# Neural-network predictions

the CuZn/AlN(0001) interface was studied in ML-r2SCAN, where its interface energy equals 1.9 J/m^2.

Within ML-r2SCAN, GaMo4Se4S4 in No. 216 is found to have an electron effective mass m* of 11 mₑ.

Within ML-r2SCAN, the HfO2–NiW interface (remark: a learned potential made the glass) is found to have an unrelaxed work of separation of 2.4 J/m^2.

MgCd2Se2Te in No. 44 was studied in ML-r2SCAN+rVV10, where its B0 equals 48 GPa.

Within ML-HSE06 + spin-orbit coupling, the HgO/Mg0.1875Cd0.125Zn0.6875O heterojunction, strained to GaN (10−10) (remark: this method failed a lab check) is found to have a barrier height for electrons going from the first layer to the second layer of 0.8 eV.

Within ML-PBEsol, the Ba2SrYAl2Pd2(10-10) surface in No. 187 is found to have a surface formation energy of 0.6 J/m^2.

Within ML-r2SCAN+U, Cs5Cu3Pd2O15 in No. 160 (at 300 K) is found to have a lattice thermal conductivity without isotope scattering of 1.2 W/(m K).

ZnAlPS in R3m was studied in ML-r2SCAN and r2SCAN+rVV10, where its εs equals 9.

a film of cubic TiW(110) [bcc (110)] on monoclinic HgCdO2(11-1) was studied in ML-r2SCAN+rVV10 with HSE06 band edges (remark: this method failed a lab check), where its Schottky barrier to the conduction band equals 0.0 eV.

Within ML-HSE06 on a learned potential's paths, Pb migration by the vacancy mechanism in Pb2ZrSiO6 in I4mm (charge: 2, path: the easiest) is found to have a migration barrier of 2.7 eV.

Within ML-r2SCAN+rVV10, Ba8Se5S2 in No. 139 is found to have an estimated E_gap of 0.0 eV.

a film of Ce(001) on Li2O(111) was studied in ML-r2SCAN+rVV10 with HSE06 band edges, where its Schottky barrier to the conduction band equals 3.1 eV.

The point defect Si_Ga in YGG (yttrium gallium garnet) was studied in ML-r2SCAN with HSE06 band edges (remark: further charges may be stable), where its donor level (+/0) above Ev equals 5.3 eV.

Mg0.125Zn0.875O/In0.25Ga0.75N on GaN(0001) was studied in ML-HSE06 + spin-orbit coupling (remark: this method failed a lab check), where its barrier height for electrons going from the first layer to the second layer equals -0.5 eV.

lutetium pyrogermanate in No. 62 was studied in ML-r2SCANh, where its estimated E_gap equals 5.2 eV.

SrVTeO6 in P312 was studied in ML-HSE06, where its estimated E_gap equals 2.8 eV.

amorphous Zn64Hf31In5 oxide was studied in ML-r2SCAN+rVV10 (remark: a learned potential made the glass), where its Young's modulus E equals 107 GPa.

Within ML-r2SCAN+rVV10, Al(001) on BaF2(110) (fluorite structure) (remark: this method failed a lab check) is found to have an interfacial cleavage energy of 0.4 J/m^2.

Within ML-r2SCAN+rVV10, the BeSn3RuF4(310) surface in No. 215 is found to have a surface formation energy of 0.5 J/m^2.

Within ML-r2SCAN+rVV10 with HSE06 band edges, the point defect v_S in Ge4Se3S in No. 2 (in the growth that favours it most) (remark: further charges may be stable) is found to have a defect formation energy E^f for a mid-gap Fermi level of 1.9 eV.

Within ML-r2SCAN, Ba3PbCl4F4 in No. 99 is found to have a B0 of 48 GPa.

Within ML-r2SCAN+rVV10, C12H14N2O7S in No. 2 is found to have an electron effective mass m* of 8 mₑ.

Within ML-r2SCAN, Ti and Pt on each other's sites in PtTi in No. 166 (charge: 0) is found to have a defect formation energy E_form of a closely spaced antisite pair of 1.7 eV.

Ca2OCl2 in R-3m was studied in ML-r2SCAN+rVV10, where its estimated E_gap equals 4.9 eV.